According to ML-r²SCAN+rVV10 with HSE06 band edges, NaInSe2(01-12) [R-3m] covered by InP(110) [F-43m] has a ΔEv (InP relative to NaInSe2) of 0.82 eV.
According to ML-r²SCAN+rVV10 with HSE06 band edges, a film of CoSn(0001) [P6/mmm] on GaAs(110) [F-43m] (remark: this method failed a lab check) has an n-SBH of 0.56 eV.